Estimates, from a fitted model

Each compound, then its ML-estimated band gap energy [eV]
Ba0.8Yb0.2Mn2As2: 0.59
CdSnSb2: 0.09
Ag1.94K0.06WO4: 3.25
Pb0.2Sn0.9Se0.1Te0.8: 0.21
Cu0.94K0.06Cl: 3.24
RbGeClO6 (space group P312): 6.05
LuSeBr: 3.17
Ba3SrGe2O8: 5.12
Ba2Al3In9Co2S22: 1.92
Te1.9Se0.1Os (space group Pa-3): 0.39
BaNb0.02C1.98: 3.02
Cs2LiRuC6N6: 5.54
PbZnS2: 2.14
Li2TeMo2O10: 3.23
Li0.25Na4.75Zr2F13: 8.59
EuAlBiS4: 1.68
Si0.4P0.6: 1.51
Mg12Cd5GaAgTe19: 2.19
NiBi2S1.44O2.56: 1.25
Al3GaSb4: 1.33
ZnSe0.25Te0.75: 2.16
Na8SrO5: 3.72
Al1.08Cu0.92Te2.6: 1.23
ZnAl0.08Ga1.92O4: 4.62